ML-DFT-PBEsol gives CePd3Ga8 in R-3m a bulk modulus B of 109 GPa. ML-r²SCAN+rVV10 predicts that the (111) face of Sr(AsF6)2 (strontium hexafluoroarsenate) in Pm-3m has an ionization potential (IP) of 10.3 eV. ML-DFT-HSE06 gives the (20-1) face of CaZrTi2O7 in C2 (from the bulk band edges) an ionization potential (IP) of 8.6 eV. ML-DFT-r2SCAN predicts that Sr7PdSn8O24 in P4mm has an εs of 22. ML-r²SCAN+rVV10 with HSE06 band edges gives the tetragonal calcium molybdate (101)/cubic potassium chloride (110) heterointerface an Ev(CaMoO4) - Ev(KCl) of 0.0 eV. ML-DFT (LDA) gives the (0001) face of ZnHf4N3 in P6_3/mmc a work function of 4.5 eV. ML-DFT-r2SCAN gives Mn3Ge4 in C2/m a predicted band gap Eg of 0.0 eV. ML-r²SCAN+rVV10 gives Fm-3m Ca(100) on Fm-3m KF(100), fit 2 (remark: this method failed a lab check) a work per unit area to separate the interface into two free surfaces of 0.3 J/m^2. ML-r²SCAN+rVV10 predicts that Ge12H6O4·2H2O in P-1 has a hole effective mass mp* of 1.0 m_e. ML-r²SCAN+rVV10 gives Ba(110) on TiB(101) (FeB structure) (remark: this method failed a lab check) a reversible work per unit area to separate the interface into two free surfaces of 1.9 J/m^2. ML-r²SCAN+rVV10 gives a neutral vacancy on the Ge sublattice in NiCu2GeP4 in I4/mcm (Ge-rich chemical potentials) a ΔEf of 1.0 eV. ML-DFT-HSE06 gives Sb vacancy in SiSb2 in P21/c (remark: further charges may be stable) a (0/−1) level relative to the valence band maximum of 0.3 eV.